Learned estimates of DFT results for known or invented materials.

Li<sub>2</sub>CdGeO<sub>4</sub> in #121; ML-DFT-r2SCAN; electron band mass: 0.37 m_0
Al<sub>2</sub>C<sub>2</sub>O<sub>5</sub>(OH)<sub>4</sub> in #1; ML-r2SCAN+rVV10; electron band mass: 2.20 m_0
CaBe6ON4 in C2/c; ML-DFT-r2SCAN; electron band mass: 0.69 m_0
Ba<sub>8</sub>As<sub>3</sub>BrCl<sub>6</sub>O<sub>30</sub> in #86; ML-DFT-r2SCAN; electron band mass: 3.4 m_0